Estimated by a model fitted to DFT

## monoclinic HfO2, Zr on the Hf sublattice adjacent to interstitial Mn
surrogate HSE06 results
remark: shallow levels aren't counted
+3/+2 ionization level above the VBM: 1.98 eV

## zinc-blende SiGe (F-43m), As on Ge's site next to Pt on Ge's site, an ordered alloy
ML-predicted HSE06 results
remark: shallow levels aren't counted
ε(+1/0) − E_V: 0.42 eV

## β-Si3N4, nearest-neighbour configuration of Zn at a site normally held by Si and C substituting for Si
ML-predicted HSE06 results
remark: shallow levels aren't counted
transition level above valence band (+1/0): 0.22 eV

## BN (F-43m), Zn on B's site next to interstitial F
estimated HSE06 results
remark: shallow levels aren't counted
+1/0 level relative to the VBM: 0.22 eV

## 4H-SiC, one In atom in place of a host C atom as a nearest neighbour of In on the C sublattice
ML-estimated HSE06 results
remark: shallow levels aren't counted
transition level above valence band (+2/+1): 0.8 eV

## zinc-blende AlAs (F-43m), V_Al defect immediately neighbouring Ba at a site normally held by Al
surrogate HSE06 results
remark: shallow levels aren't counted
energy of the -2/-3 transition above the valence band top: 1.57 eV

## w-AlN, Fe substituting for Al and one Mn atom in place of a host Al atom side by side
surrogate HSE06 results
remark: shallow levels aren't counted
E(0/-1) − E_VBM: 2.24 eV

## cuprite Cu2O, Hf on Cu's site next to Na on Cu's site
ML-estimated HSE06 results
remark: shallow levels aren't counted
+1/0 thermodynamic level (from VBM): 1.74 eV

## α-quartz GeO2 (P3121), first-neighbour pair formed by Al on the Ge sublattice and one In atom in place of a host Ge atom
surrogate HSE06 results
remark: shallow levels aren't counted
(-1/-2) level measured from the valence band maximum: 2.87 eV

## wurtzite GaN, one Br atom in place of a host N atom as a nearest neighbour of substitutional B on the Ga site
ML-HSE06 results
remark: shallow levels aren't counted
location of ε(+2/0) above the valence band edge: 2.83 eV

## α-Al2O3, F on the O sublattice directly beside a single Al atom replacing O
estimated HSE06 results
remark: shallow levels aren't counted
+1/0 thermodynamic level (from VBM): 4.18 eV

## α-quartz SiO2, I on O's site next to Mg on Si's site
surrogate HSE06 results
remark: shallow levels aren't counted
thermodynamic +2/+1 level above the valence band: 1.24 eV

## crystalline InGaZnO4, with Ga and Zn ordered in rows, F-on-O substitution and P at a site normally held by In on neighbouring sites
ML-estimated HSE06 results
remark: shallow levels aren't counted
transition level above valence band (+3/+1): 2.42 eV

## bulk 2H-WSe2, substitutional barium on the tungsten sublattice paired with interstitial fluorine
ML-estimated HSE06 results
remark: shallow levels aren't counted
position of the -1/-2 level above the VBM: 1.04 eV

## monoclinic Ga2O3, C on O's site next to Fe on Ga's site
ML-estimated HSE06 results
remark: shallow levels aren't counted
0/-1 thermodynamic level (from VBM): 3.59 eV

## hexagonal La2O3, nearest-neighbor pair of substitutional magnesium on the lanthanum sublattice and carbon substituting for oxygen
ML-HSE06 results
remark: shallow levels aren't counted
transition level above valence band (+3/+1): 3.19 eV

## wurtzite BeO (P63mc), complex of a Sb_Be substitution and interstitial H
ML-HSE06 results
remark: shallow levels aren't counted
transition level for +4/+2 relative to the VBM: 2.05 eV

## sinoite (Si2N2O), F occupying one N site directly beside one B atom in place of a host Si atom
ML-HSE06 results
remark: shallow levels aren't counted
+1/-1 level relative to the VBM: 4.4 eV

## hafnon, HfSiO4, In_Hf-Mg_Si complex
ML-predicted HSE06 results
remark: shallow levels aren't counted
ε(-1/-2) − E_V: 1.92 eV

## 2H-MoS2, complex of a Ba_Mo substitution and an extra, interstitial C atom
estimated HSE06 results
remark: shallow levels aren't counted
transition level above valence band (+1/0): 0.16 eV

## HfZrO4 (Pc), S on O's site next to Sr on Hf's site, an ordered alloy
ML-estimated HSE06 results
remark: shallow levels aren't counted
-2/-3 thermodynamic level (from VBM): 5.58 eV

## zinc-blende ZnTe, Te monovacancy and a single Zn vacancy on neighbouring sites
ML-predicted HSE06 results
remark: shallow levels aren't counted
energy of the 0/-2 transition above the valence band top: 1.61 eV

## tetragonal SrTiO3 (I4/mcm), nearest-neighbour pair of the Cu interstitial and Ca at a site normally held by Sr
surrogate HSE06 results
remark: shallow levels aren't counted
position of the +3/+2 level above the VBM: 0.43 eV

## rock-salt MgO, C_O-V_O pair
ML-HSE06 results
remark: shallow levels aren't counted
+4/+2 thermodynamic level (from VBM): 1.58 eV

## rhombohedral LaAlO3 (R-3c), N_O-Zr_Al pair
ML-estimated HSE06 results
remark: shallow levels aren't counted
+4/+2 charge-state transition energy above the VBM: 1.05 eV

## anatase TiO2 (I41/amd), Ge in place of one Ti atom paired with substitutional I on the O sublattice
ML-HSE06 results
remark: shallow levels aren't counted
+3/+1 level, VBM-referenced: 1.25 eV

## diamond cubic Si (Fd-3m), nearest-neighbour configuration of Na at an interstitial site and interstitial Mn
ML-predicted HSE06 results
remark: shallow levels aren't counted
+1/0 level relative to the VBM: 1.06 eV

## ceria (CeO2), complex of a Ti atom occupying a Ce site and a Ti_Ce substitution
surrogate HSE06 results
remark: shallow levels aren't counted
transition level above valence band (+2/0): 0.81 eV

## zinc-blende ZnSe (F-43m), single O interstitial and a single Hf atom replacing Zn on neighbouring sites
surrogate HSE06 results
remark: shallow levels aren't counted
transition level above valence band (+1/0): 2.06 eV

## zincite (ZnO), complex of an Ag_Zn substitution and substitutional Re on the Zn sublattice
ML-predicted HSE06 results
remark: shallow levels aren't counted
ε(+2/+1) − E_V: 1.59 eV

## ZrSiO4 (I41/amd), Te on O's site next to interstitial C
ML-HSE06 results
remark: shallow levels aren't counted
E(+4/+2) − E_VBM: 2.62 eV

## bixbyite In2O3 (Ia-3), complex of substitutional calcium on the indium sublattice and titanium on the indium site
estimated HSE06 results
remark: shallow levels aren't counted
+1/0 level, VBM-referenced: 0.37 eV